Rough figures, taken from calculations and perturbed at random.

According to approximate r2SCAN, the upper bound on the migration barrier (within the (0 0 1) plane) for Sb diffusing interstitially in ordered crystalline GaInO₄Zn (+3 charge state) (remark: In r2SCAN a form with the displaced host atom further from the guest, or the host further rearranged, lies up to 0.3 eV below the lowest compact form) equals 1.9 eV.
Note on the GeBi₂Te₄/GaS vdW heterojunction: electron barrier from the lower sheet into the upper with approximate r2SCAN+rVV10 with HSE06 band edges is about -1.9 eV.
According to approximate PBE0, the transition level above valence band (+1/0) for Y incorporated on the Zr sublattice complexed with Y incorporated on the Zr sublattice in HfO₄Zr (#7, an ordered alloy) (remark: the host may rearrange around Y_Zr–Y_Zr(+1)) equals 0.94 eV.
In the case of a substitutional As dopant complexed with a substitutional Sn dopant in α-Ge, the binding energy (positive if they attract) (between neutral defects) from approximate HSE06 is 0.2 eV.
